Rough figures, taken from calculations and perturbed at random

| crystal | symmetry | system | theory | remark | result |
|---|---|---|---|---|---|
| diamond cubic Si | Fd-3m, #227 | (C_Si–As_Si) defect complex | approximate DFT-HSE06 | - | binding energy (> 0 is attractive) for neutral pair from neutral constituents 0.15 eV |
| 4H-SiC | P63mc, #186 | (V_Si–Ga_Si) defect complex | approximate DFT-HSE06 | Ga_Si–v_Si can rearrange into a lower defect | ε(2-/3-) − Ev 2.96 eV |
| monoclinic HfO2 | - | migration of the Mg interstitial, doubly positive | approximate DFT-r2SCAN | - | migration barrier in the (-1 0 2) plane 2.26 eV |
| θ-Al2O3 | - | (H_i–Mg_Al) defect complex | approximate DFT-HSE06 | - | binding energy (> 0 is attractive) for neutral pair from neutral constituents 6.18 eV |